Surrogate-model predictions

estimated r2SCAN+rVV10 run on I4/mmm Y2BiO2(101) on Cmcm BaPdS2(010) (remark: this method failed a lab check: work of separation) finished: work of separation W_sep = 1.33 J/m2
estimated r2SCAN+rVV10 run on Cmcm TaB(010) on Fm-3m NaF(100) (remark: this method failed a lab check: work of separation) finished: work of separation W_sep = 1.5 J/m2
estimated r2SCAN+rVV10 run on TaSb2(20-1) covered by TiSi(001) finished: work of separation W_sep = 1.57 J/m2
estimated r2SCAN+rVV10 run on PbSb2O6(10-12) covered by KCuO2(010) finished: work of separation W_sep = 0.76 J/m2
estimated r2SCAN+rVV10 run on Pm-3m BaNbO3(100) on P-4m2 AlInP2(001) [zincblende (100)] (remark: this method failed a lab check: work of separation) finished: work of separation W_sep = 1.49 J/m2
estimated r2SCAN+rVV10 run on SnWO4(010) covered by NaCl(110) finished: work of separation W_sep = 0.26 J/m2
estimated r2SCAN+rVV10 run on Pm-3m BaZrO3(100) on P4/nmm LaOCl(001) finished: work of separation W_sep = 0.68 J/m2
estimated r2SCAN+rVV10 run on film of Rh(001) on GaN(11−20) (wurtzite structure) (remark: this method failed its lab check) finished: work of separation W_sep = 2.62 J/m2
estimated r2SCAN+rVV10 run on LaSeF(10-12) covered by Ni2In3(10-10) (remark: this method failed a lab check: work of separation) finished: work of separation W_sep = 1.2 J/m2
estimated r2SCAN+rVV10 run on Cs2O(0001) covered by Ti2AlC(0001) (remark: this method failed a lab check: work of separation) finished: work of separation W_sep = 0.49 J/m2
estimated r2SCAN+rVV10 run on Al(111) on Mo-ended Mo3Si(110) (A15 structure) (remark: this method has passed no lab check, and failed one on pairs that react) finished: work of separation W_sep = 4.25 J/m2
estimated r2SCAN+rVV10 run on SrHg(110) covered by Ni(110) finished: work of separation W_sep = 2.57 J/m2
estimated r2SCAN+rVV10 run on Cu2CdSnS4(001) covered by LaAsTe(101) finished: work of separation W_sep = 0.51 J/m2
estimated r2SCAN+rVV10 run on Fd-3m ZrW2(111) on R-3m NaRhO2(0001) (remark: this method failed a lab check: work of separation) finished: work of separation W_sep = 1.96 J/m2
estimated r2SCAN+rVV10 run on SrTiN2(001) covered by ZrB12(100) (remark: this method failed a lab check: work of separation) finished: work of separation W_sep = 2.54 J/m2
estimated r2SCAN+rVV10 run on Ta2GaC(0001) covered by hexagonal La(0001) finished: work of separation W_sep = 3.24 J/m2